At the ML-r2SCAN+rVV10 level, monolayer MoSSe (S side down) on In(101) shows an unrelaxed work of separation W_sep of 0.5 J/m^2.
According to ML-r2SCAN+rVV10, Al(111)/1L phosphorene has an unrelaxed work of separation W_sep of 0.7 J/m^2.
At the ML-r2SCAN+rVV10 level, Tl(101̄0)/1L SnSe₂ shows an unrelaxed work of separation W_sep of 0.7 J/m^2.
At the ML-r2SCAN+rVV10 level, TiN(100)/1L WSe₂ shows an unrelaxed work of separation W_sep of 0.6 J/m^2.
According to ML-r2SCAN+rVV10, Pt(100)/1L SnO has an unrelaxed work of separation W_sep of 2.8 J/m^2.
According to ML-r2SCAN+rVV10, ZrTe₂/1L ZrNCl has an unrelaxed work of separation W_sep of 0.2 J/m^2.
According to ML-r2SCAN+rVV10, 1T-TaSe₂/1L GaS has an unrelaxed work of separation W_sep of 0.3 J/m^2.
At the ML-r2SCAN+rVV10 level, monolayer PbI2 on Nb(100) shows an unrelaxed work of separation W_sep of 2.6 J/m^2.
At the ML-r2SCAN+rVV10 level, TaN(110)/1L MoSi₂N₄ shows an unrelaxed work of separation W_sep of 1.1 J/m^2.
At the ML-r2SCAN+rVV10 level, PdTe₂/1L MoSi₂N₄ shows an unrelaxed work of separation W_sep of 0.3 J/m^2.
According to ML-r2SCAN+rVV10, Ni(111)/1L phosphorene has an unrelaxed work of separation W_sep of 3.2 J/m^2.
According to ML-r2SCAN+rVV10, Pb(111)/1L MoSSe (Se side down) has an unrelaxed work of separation W_sep of 0.4 J/m^2.
At the ML-r2SCAN+rVV10 level, monolayer α-In2Se3 (tetrahedral In down) on CoSi2(110) shows an unrelaxed work of separation W_sep of 0.8 J/m^2.
At the ML-r2SCAN+rVV10 level, V(110)/1L GaSe shows an unrelaxed work of separation W_sep of 3.7 J/m^2.
According to ML-r2SCAN+rVV10, Pt(111)/1L arsenene has an unrelaxed work of separation W_sep of 1.9 J/m^2.
At the ML-r2SCAN+rVV10 level, monolayer MoSe2 on Ti(0001) shows an unrelaxed work of separation W_sep of 2.0 J/m^2.
At the ML-r2SCAN+rVV10 level, As(0001)/1L MoSi₂N₄ shows an unrelaxed work of separation W_sep of 0.3 J/m^2.
At the ML-r2SCAN+rVV10 level, Cd(101̄0)/1L h-BN shows an unrelaxed work of separation W_sep of 0.3 J/m^2.
At the ML-r2SCAN+rVV10 level, monolayer h-BN on AuIn2(111) shows an unrelaxed work of separation W_sep of 0.3 J/m^2.
At the ML-r2SCAN+rVV10 level, monolayer InSe on Cu(100) shows an unrelaxed work of separation W_sep of 0.9 J/m^2.
At the ML-r2SCAN+rVV10 level, In(001)/1L ZrSe₂ shows an unrelaxed work of separation W_sep of 0.5 J/m^2.
According to ML-r2SCAN+rVV10, NbS₂/1L Bi₂Se₃ has an unrelaxed work of separation W_sep of 0.3 J/m^2.
At the ML-r2SCAN+rVV10 level, Re(0001)/1L SnO shows an unrelaxed work of separation W_sep of 1.6 J/m^2.
At the ML-r2SCAN+rVV10 level, Ag(110)/1L WS₂ shows an unrelaxed work of separation W_sep of 0.7 J/m^2.